Surrogate-model predictions for materials that may not exist (not calculations).

Within ML-DFT-r2SCAN, the neutral point defect $\mathrm{Vac_{O}}$ in Ir$_{3}$Mg$_{4}$O$_{13}$ in Pmma (O-rich conditions) is found to have a formation energy of 1.0 eV.
The neutral point defect $\mathrm{Vac_{Al}}$ in InAl(PO$_{4}$)$_{2}$ in C2/m (Al-rich conditions) was studied in ML-DFT-r2SCAN, where its formation energy equals 14.4 eV.
Within ML-DFT-r2SCAN, the neutral point defect $\mathrm{Vac_{Nb}}$ in TaNb$_{2}$Ru$_{3}$ in Pmma (Nb-rich conditions) is found to have a formation energy of 2.2 eV.
Within ML-DFT-r2SCAN, the neutral point defect $\mathrm{Vac_{Bi}}$ in bismuth orthosilicate in Pc (Bi-rich conditions) is found to have a formation energy of 6.9 eV.
Within ML-r2SCAN+U, the neutral point defect $\mathrm{Vac_{O}}$ in LiBe$_{3}$BO$_{5}$ in Pmn2$_{1}$ (O-rich conditions) is found to have a formation energy of 7.7 eV.
Within ML-DFT-r2SCAN, the neutral point defect $\mathrm{Vac_{Cu}}$ in CuBH$_{4}$ in Pnma (Cu-rich conditions) is found to have a formation energy of 0.3 eV.
Within ML-DFT-r2SCAN, the neutral point defect $\mathrm{Va_{Ca}}$ in calcium metavanadate in Pbcn (Ca-rich conditions) is found to have a formation energy of 10.9 eV.
Within ML-DFT-r2SCAN, the neutral point defect $\mathrm{Vac_{Sn}}$ in SrSn(PO$_{4}$)$_{2}$ in C2/m (Sn-rich conditions) is found to have a formation energy of 12.4 eV.
Within ML-r2SCAN+rVV10, the neutral point defect $\mathrm{Vac_{Te}}$ in BeZn$_{2}$Te$_{3}$ in Cc (Te-rich conditions) is found to have a formation energy of 3.5 eV.
A neutral O vacancy in LaPd3Ge4O12 in Im-3 (O-rich) was studied in ML-DFT-r2SCAN, where its formation energy equals 3.5 eV.
Within ML-DFT-r2SCAN, the neutral point defect $\mathrm{Vac_{O}}$ in Y$_{2}$RuO$_{7}$ in Cmcm (O-rich conditions) is found to have a formation energy of 0.3 eV.
The neutral point defect $\mathrm{Vac_{Ca}}$ in CaZn$_{12}$ in I4/mmm (Ca-rich conditions) was studied in ML-DFT-r2SCAN, where its formation energy equals 3.0 eV.